Predictions of a model fitted to DFT for real and hypothetical materials:

When the interface between crystalline TcW and amorphous HfO2, with 2 O/nm² at the interface is calculated with ML-r2SCAN (remark: a learned potential made the glass), the ideal work of separation with unrelaxed surfaces is 2.84 J/m².
When the interface between AgPb and amorphous HfO2, with 7 O/nm² at the interface is calculated with ML-r2SCAN (remark: a learned potential made the glass), the ideal work of separation with unrelaxed surfaces is 2.70 J/m².
We ran ML-r2SCAN on the interface between crystalline NbW and amorphous ZrO2 (remark: a learned potential made the glass) and found that its ideal work of separation with unrelaxed surfaces is 3.30 J/m².
We ran ML-r2SCAN on Pb3Ti on amorphous HfO2 (remark: a learned potential made the glass) and found that its ideal work of separation with unrelaxed surfaces is 0.90 J/m².
We ran ML-r2SCAN on crystalline Re3MoC4 on amorphous Al2O3 with 4.5 O/nm² between them (remark: a learned potential made the glass) and found that its ideal work of separation with unrelaxed surfaces is 2.26 J/m².
When the interface between Os3Hf and amorphous SiO2 is calculated with ML-r2SCAN (remark: a learned potential made the glass), the ideal work of separation with unrelaxed surfaces is 1.86 J/m².
When the interface between BaIr and amorphous ZrO2, with 2 O/nm² at the interface is calculated with ML-r2SCAN (remark: a learned potential made the glass), the ideal work of separation with unrelaxed surfaces is 2.54 J/m².
When the interface between crystalline Nb3W and amorphous HfSiO4, with 7 O/nm² at the interface is calculated with ML-r2SCAN (remark: a learned potential made the glass), the ideal work of separation with unrelaxed surfaces is 1.70 J/m².
When the interface between largely disordered Hf3Pb and amorphous Al2O3, with 4.5 O/nm² at the interface is calculated with ML-r2SCAN (remark: a learned potential made the glass), the ideal work of separation with unrelaxed surfaces is 2.87 J/m².
When the interface between crystalline W3Cr and amorphous HfO2 is calculated with ML-r2SCAN (remark: a learned potential made the glass), the ideal work of separation with unrelaxed surfaces is 2.90 J/m².
When CuCd on amorphous ZrO2 is calculated with ML-r2SCAN (remark: a learned potential made the glass), the ideal work of separation with unrelaxed surfaces is 0.57 J/m².
We ran ML-r2SCAN on the interface between CoY and amorphous SiO2 (remark: a learned potential made the glass) and found that its ideal work of separation with unrelaxed surfaces is 2.18 J/m².
We ran ML-r2SCAN on the interface between IrV and amorphous HfO2 (remark: a learned potential made the glass) and found that its ideal work of separation with unrelaxed surfaces is 3.16 J/m².
When the interface between crystalline Mo3NbN4 and amorphous HfO2 is calculated with ML-r2SCAN (remark: a learned potential made the glass), the ideal work of separation with unrelaxed surfaces is 2.17 J/m².
When the interface between ScTl and amorphous SiO2 is calculated with ML-r2SCAN (remark: a learned potential made the glass), the ideal work of separation with unrelaxed surfaces is 1.20 J/m².
When the interface between Au3Pt and amorphous Al2O3 is calculated with ML-r2SCAN (remark: a learned potential made the glass), the ideal work of separation with unrelaxed surfaces is 0.63 J/m².